{"formula": "amorphous Si38La30Ni24B8 oxynitride with 38% N", "xc": "ML-r²SCAN+rVV10", "remark": "a learned potential made the glass", "density ρ [g/cm^3]": 4.66}
{"formula": "TaNb12InGe3", "sg": "R3", "xc": "ML-r²SCAN", "plasma frequency [eV]": 2.36}
{"formula": "SrCu2Ge2", "sg": "I4/mmm", "case": "(100)-oriented surface", "xc": "ML-PBEsol", "electron work function [eV]": 3.83}
{"formula": "GeTa2O6", "sg": "Pnma", "case": "N incorporated on the O sublattice (N_O), in the growth environment that most promotes this defect", "xc": "ML-r²SCAN with HSE06 band edges", "remark": "further charges may be stable", "formation energy with the Fermi level at midgap [eV]": 1.66}
{"formula": "rhombohedral AgScO2(0001)/cubic PbS(100) stack", "xc": "ML-r²SCAN+rVV10", "remark": "this method failed a lab check", "work of separation [J/m²]": 1.28}
{"formula": "BaLa4Al5", "sg": "P4/mmm", "xc": "ML-revTPSS", "ΔEf [eV/atom]": -0.31}
{"formula": "C14H10ClNO2", "sg": "Cm", "case": "(041)-oriented surface", "xc": "ML-r²SCAN+rVV10", "E_surf [J/m²]": 0.13}
{"formula": "Mn4Al4V3CrW4", "sg": "C2/m", "xc": "ML-r²SCAN", "bulk modulus [GPa]": 160}